Estimates, from a fitted model

Columns: ML-estimated second-order elastic constant C11 [gigapascals]; ML-estimated highest phonon frequency [cm⁻¹]; ML-estimated enthalpy of formation [eV/atom]; ML-estimated volume per atom [Å³/atom]; ML-estimated Debye temperature [K]
Ca0.94Mg0.06O: 220, 400, -3.3, 13.62, 647
F2: 6.3, 1100, -0.22, 15.15, 157
Be3.9Zn9.1Eu: 160, 470, -0.18, 14.16, 385
FeCu0.92Na0.08Sb6: 110, 230, -0.05, 24.7, 240
KLiSeO4: 50, 940, -1.7, 15.48, 312
Ca0.97Mn0.03Te: 90, 180, -1.8, 31.8, 240
ZnBr1.5Cl0.5: 27, 300, -1.2, 29.1, 147
PrB13: 460, 1100, -0.29, 8.27, 1013
Sb5.31Te1.69Mo3: 180, 260, -0.17, 22.4, 288
Zr2Zn17: 170, 250, -0.25, 15.37, 374
Ti0.48V0.52 (space group Im-3m): 150, 270, -0.03, 15.71, 269
Ba(TaO3)2 (space group Pa-3): 240, 900, -3.3, 13.60, 387
Sr2OsO4: 250, 700, -2.4, 13.83, 404
CsPO3: 48, 1200, -2.6, 18.75, 229
Tb2Zr2O7: 310, 770, -3.8, 13.25, 521
VAu12 (space group Fm-3m): 180, 170, 0.03, 16.79, 151
Ga0.8Co6.004Ru0.88Fe0.316: 240, 290, -0.08, 11.78, 419
Ag0.27Na0.73Cl: 50, 190, -1.7, 22.4, 247
ErBSeF4: 80, 1300, -3.2, 16.63, 224
Al0.784Ti0.016Co6.32W0.88: 280, 310, -0.09, 11.56, 457
Co0.04Al0.76O6.32Nb0.88: 100, 1100, -1.9, 15.32, 359
KReS4: 35, 500, -0.67, 25.6, 170
ZrRu4In12: 160, 240, -0.24, 21.0, 253
AlS2: 90, 530, -1.1, 19.69, 391